Estimates from a network trained on simulations for known or invented materials.

According to ML-r2SCAN+rVV10 shifted to the HSE06 gap, tetragonal RbAuO<sub>2</sub> [P4/mbm, tetragonal] has a threshold energy for direct absorption of 10 per micrometer of 4.52 eV. According to ML-r2SCAN+rVV10 shifted to the HSE06 gap, monoclinic C<sub>4</sub>H<sub>4</sub>CdF<sub>2</sub>P<sub>6</sub> [C2/c, monoclinic] has an α at 589 nm (direct transitions only) of 0.0 per μm. According to ML-r2SCAN meta-GGA, tetragonal Ni<sub>4</sub>Pd<sub>4</sub>Cu [I4/mmm, tetragonal] has a highest plasma frequency ω<sub>p</sub> in any direction of 5.62 eV. At the ML-r2SCAN+rVV10 with HSE06 band edges level, a tellurium-on-selenium antisite defect (Te<sub>Se</sub>) in monoclinic Li<sub>3</sub>Ga<sub>3</sub>Te<sub>4</sub>Se<sub>2</sub> [C2, monoclinic] (under the most favorable growth conditions for the defect) (remark: further charges may be stable) shows a formation energy (charge 0, Fermi level at VBM) of -0.03 eV.